amorphous Si0.67Mg0.31Y0.02O1.68 was studied in ML-r2SCAN+rVV10 (remark: a learned potential made the glass), where its density equals 2.60 g/cm³.
amorphous Si0.53Mg0.47OxNy (N/(N+O) = 0.2) was studied in ML-r2SCAN+rVV10 (remark: a learned potential made the glass), where its density equals 2.83 g/cm³.
amorphous Co43Si4Ti36W17 was studied in ML-r2SCAN (remark: a learned potential made the glass), where its density equals 9.15 g/cm³.
amorphous Ge14Hf33Sb53 was studied in ML-r2SCAN+rVV10 (remark: a learned potential made the glass), where its density equals 8.93 g/cm³.
amorphous In76Hf24 oxide was studied in ML-r2SCAN+rVV10 (remark: a learned potential made the glass), where its density equals 7.53 g/cm³.
Within ML-r2SCAN+rVV10, amorphous Sn0.52In0.27Si0.21O1.865 (remark: a learned potential made the glass) is found to have a density of 5.79 g/cm³.
Within ML-r2SCAN+rVV10, amorphous Nb0.71Hf0.29O2.355 (remark: a learned potential made the glass) is found to have a density of 5.44 g/cm³.
Within ML-r2SCAN+rVV10, amorphous Se70Ge20Zn10 oxide (remark: a learned potential made the glass) is found to have a density of 4.21 g/cm³.